These notes report only estimates from a machine-learned model of what the named methods would give, not calculations or measurements. Some random noise has been added.

The overall binding energy for a dopant-vacancy complex of composition MgBi3V in Ge (remark: all defects neutral), according to ML-estimated HSE06, is 5.98 eV.
Density functional theory with ML-estimated r2SCAN puts the interface segregation energy (referenced to the dopant inside the semiconductor, negative if the best interface site attracts it) for one Mn atom in an interstitial position at the interface between ScCo (relaxed from COD 1523971) and Si(110) (remark: an idealized interface) at about -2.0 eV.
The ML-estimated r2SCAN functional places the relaxed interfacial work of separation for the interface between Rh(001) and quartz-type SiO2(0001) containing 0.20 ML of Mg (remark: not checked against measurements) at 0.2 J/m2.
ML-estimated r2SCAN | B on the Si sublattice at the SiGe(001) face beneath a layer of NbSi2 (remark: an idealized interface) | bulk-to-interface transfer energy (dopant energy at the best interface site minus that in the semiconductor) | about -0.2 eV
We consider the Ti interstitial in the first coordination shell of a single Ti interstitial in Ge, for which the ML-estimated HSE06 pair binding energy (energy of the isolated neutral defects minus that of the neutral pair) is 1.69 eV.
According to ML-estimated HSE06, the defect-defect binding energy for a pair of adjacent defects in Ge comprising Na on the Ge sublattice and the W-on-Ge substitution (remark: all defects neutral) equals 2.21 eV.
The predicted complex binding energy (sum of the two neutral formation energies minus that of the neutral pair) for Si (Fd-3m) with the Re-on-Si substitution sitting right next to the S_Si substitutional defect, using ML-estimated HSE06, is 2.0 eV.
Applied to a substitutional Bi atom at the junction of TiSb and Si(001) (remark: an idealized interface), ML-estimated r2SCAN gives the interface segregation energy (lowest-energy interface site minus semiconductor bulk site) as -1.2 eV.
The ML-estimated r2SCAN interface segregation energy (referenced to the dopant inside the semiconductor, negative if the best interface site attracts it) for an interstitial Zn atom at the Si(110) face beneath a layer of PtSn4 (remark: an idealized interface) is about -2.14 eV.
The ML-estimated r2SCAN+rVV10 relaxed adhesion energy (work per area to split the interface, minimized over which surface keeps the impurity) for an overlayer of Ir(001) on ruthenium diboride-type RuB2(110) with an amount of S equivalent to 0.83 ML at the buried interface (remark: this method has passed no lab check, and failed one on pairs that react) is 1.25 J/m².
ML-estimated HSE06 puts the neutral binding energy (referenced to the two isolated neutral defects, positive if pairing is favoured) for a pair of adjacent defects in monolayer MoTe2 comprising one Fe atom in place of a host Te atom and the Ba-on-Te substitution at about 0.59 eV.
ML-estimated r2SCAN predicts the relaxed separation work for a layer of Pt(111) on a substrate of PtCoO2(01-12) (delafossite structure) with 0.80 ML of O sandwiched between them (remark: not checked against measurements) to be 0.9 J/m².
